Surrogate-model predictions for real and hypothetical materials (not calculations):

Compound  Symmetry  System  Theory  Remark  Result
Lu3Hf4Al3Ge6N7 (102)  P4/mmm, tetragonal  -  ML-DFT-r2SCAN  -  E_vac − EF 3.64 eV
InSn2F6  Imma, orthorhombic  at 300 K  ML-DFT-r2SCAN  -  phonon thermal conductivity of the isotopically pure crystal 0.71 W/(m·K)
Pt3Ca in contact with a-Al2O3  -  -  ML-DFT-r2SCAN  a learned potential made the glass; this method failed a lab check  effective metal work function 3.94 eV
RbInHfO4  Pm  (010) surface  ML-DFT-r2SCAN  -  E_surf 0.85 J m⁻²